Predictions of a model fitted to DFT for materials that may not exist (not calculations):

compound; space group; theory; cohesive energy per atom with spin-orbit coupling (SOC) [eV/atom]
HfNbZn6; P4/mmm; ML-r²SCAN; 2.85